Properties predicted by machine learning for real and hypothetical materials.

A neutral hafnium monovacancy in tetragonal ordered Hf0.5Ti0.5N [No. 123] (at the Hf-rich extreme) was studied in ML-r2SCAN meta-GGA, where its formation energy equals 2.5 eV.
Within ML-r2SCAN meta-GGA, Pd2Rh5Sn [Pbam] is found to have a plasma energy ħω_p of 3.7 eV.